Estimated by a model fitted to DFT

RuAl(110) on Pd2Si(10−11) (Fe2P structure) by ML-predicted r2SCAN+rVV10 (remark: this method has passed no lab check, and failed one on pairs that react) → interfacial cleavage energy 3.39 J m⁻²
ScS(100) on an AlB2(0001) substrate by ML-predicted r2SCAN+rVV10 → work of separation (WoS) 2.72 J m⁻²
InSe(0001) (P6_3/mmc) on a Sr4As2O(001) substrate by ML-predicted r2SCAN+rVV10 → work of separation (WoS) 0.44 J m⁻²
Be(0001) on top of Bi2O3(−101) (bismite structure) by ML-predicted r2SCAN+rVV10 (remark: this method failed a lab check: a work of adhesion's change between two substrates) → interfacial cleavage energy 1.53 J m⁻²
Rh(001) on top of LaOCl(001) (matlockite structure) by ML-predicted r2SCAN+rVV10 (remark: this method failed a lab check: a work of adhesion's change between two substrates) → interfacial cleavage energy 0.89 J m⁻²
Bi(0001) on NbC(110) (rock salt structure) by ML-predicted r2SCAN+rVV10 (remark: this method has passed no lab check, and failed one on pairs that react) → interfacial cleavage energy 1.24 J m⁻²
NiAl(110) on PdSi(011) (MnP structure) by ML-predicted r2SCAN+rVV10 (remark: this method has passed no lab check, and failed one on pairs that react) → interfacial cleavage energy 2.49 J m⁻²
ScSe(100) on a perovskite CaSnO3(010) substrate by ML-predicted r2SCAN+rVV10 (remark: this method failed a lab check: work of separation) → work of separation (WoS) 2.63 J m⁻²
Ti3O(0001) on an Al(111) substrate by ML-predicted r2SCAN+rVV10 → work of separation (WoS) 3.64 J m⁻²
Al(111) on a Co2FeSi(110) substrate by ML-predicted r2SCAN+rVV10 → work of separation (WoS) 3.41 J m⁻²
Pt(111) on Li-ended LiAlO2(101) (γ-LiAlO2 structure) by ML-predicted r2SCAN+rVV10 (remark: this method failed a lab check: a work of adhesion's change between two substrates) → interfacial cleavage energy 0.82 J m⁻²
Ir(100) on a ZrGe2(010) substrate by ML-predicted r2SCAN+rVV10 → work of separation (WoS) 5.67 J m⁻²